Ba2Sc2TlCr4F21 in No. 7
functional: ML-r2SCAN+U
remark: without LO-TO splitting
maximum zone-center phonon frequency (no LO-TO splitting): 608 cm⁻¹

Sr2Si3O8 in No. 14
functional: ML-r2SCAN+rVV10
remark: without LO-TO splitting
maximum zone-center phonon frequency (no LO-TO splitting): 1133 cm⁻¹

LuYO2(O2) in No. 8
functional: ML-PBE0
remark: without LO-TO splitting
maximum zone-center phonon frequency (no LO-TO splitting): 912 cm⁻¹

UMoO6 in No. 12
functional: ML-r2SCAN meta-GGA
remark: without LO-TO splitting
maximum zone-center phonon frequency (no LO-TO splitting): 992 cm⁻¹

HBO2 in No. 33
functional: ML-r2SCAN meta-GGA
remark: without LO-TO splitting
maximum zone-center phonon frequency (no LO-TO splitting): 3162 cm⁻¹

Rb2SnF6 in No. 225
functional: ML-r2SCAN+rVV10
remark: without LO-TO splitting
maximum zone-center phonon frequency (no LO-TO splitting): 577 cm⁻¹

ZnSnAsP in No. 24
functional: ML-r2SCAN+rVV10
remark: without LO-TO splitting
maximum zone-center phonon frequency (no LO-TO splitting): 329 cm⁻¹

TeO3 in No. 2
functional: ML-r2SCANh
remark: without LO-TO splitting
maximum zone-center phonon frequency (no LO-TO splitting): 856 cm⁻¹

MgV2F12 in No. 148
functional: ML-r2SCAN+U
remark: without LO-TO splitting
maximum zone-center phonon frequency (no LO-TO splitting): 774 cm⁻¹

vivianite-type Mg3(PO4)2·8H2O
functional: ML-r2SCAN+rVV10
remark: without LO-TO splitting
maximum zone-center phonon frequency (no LO-TO splitting): 3691 cm⁻¹

AgBi(WO4)2 in No. 82
functional: ML-r2SCAN meta-GGA
remark: without LO-TO splitting
maximum zone-center phonon frequency (no LO-TO splitting): 915 cm⁻¹

Y4Co3CuO8 in No. 59
functional: ML-r2SCAN+U
remark: without LO-TO splitting
maximum zone-center phonon frequency (no LO-TO splitting): 649 cm⁻¹